# ML estimates

Calculations on a substitutional Mg impurity at the In site (Mg_In) in In2Sr3P4 (Pnnm, #58) (at the allowed chemical potentials that minimize its formation energy) with ML-r²SCAN+rVV10 with HSE06 band edges (remark: further charges may be stable) yield a defect formation energy with EF halfway between the VBM and CBM of 0.3 eV.